Estimates, from a fitted model

For each compound: ML-estimated shear modulus [gigapascals]; ML-estimated volume per atom [Å³/atom]; ML-estimated linear thermal expansion coefficient [ppm/K]
Re3P7 | 144, 14.6, 6.0
Al0.792O0.008Co6.32W0.88 | 102, 11.6, 11
Sc2Ni3Si3O12 | 89, 10.2, 8
BaBr2.6404Cl0.2296 | 10.1, 34, 32
BeGa2O4 | 107, 9.2, 7.6
Fe2GeC | 75, 10.6, 12
BaLa2Ta6Cr2O22 | 85, 12.6, 7.2
Ho2SeF4 (R-3m) | 46.5, 15.2, 14
Fe2.925Ca0.081Mg0.069Al1.71Ti0.19Si3O12 | 93, 9.7, 5.2
Hf0.5N0.5C0.99 | 172, 10.0, 6.8
LiH4AuBr4O2 | 6.2, 18.2, 32
Er2Zr2O7 | 93, 13.0, 9
Mg9Sb4As2 | 18.4, 25, 20
Hf2Cl3 | 22.8, 23, 18
ClMo2 | 35.7, 17.4, 14
AlV2B2 | 154, 10.3, 9
BaNd2Ga2O7 | 73, 13.4, 11
Ni4Sb10.73Ge1.27 | 41.0, 22, 13
Ba2Ni7Cl18 | 13.3, 22, 21
SrTaF7 | 26.9, 13.5, 17
Ti2MnAl | 59, 15.2, 12
Sm2HgFe2S7 | 27.3, 22, 11
BiCr0.39Co0.61O3 | 33.7, 13.5, 11
Zr1.42Ni2Sn1.58 (P42/mnm) | 69, 17.0, 11
Mo5ZnB2 | 135, 12.7, 7.6
Al0.8Mn6.32W0.836Ti0.044 | 85, 12.9, 15
Ta2MoN | 131, 13.7, 5.9
Be2PbO4 | 75, 10.1, 7.3
CrNiS4 | 55, 15.8, 12
Ti7Ge2 | 63, 16.5, 11
Al0.8Rh0.5056Co5.8144W0.88 | 108, 11.7, 10
CdCuSbSe3 | 16.9, 25, 11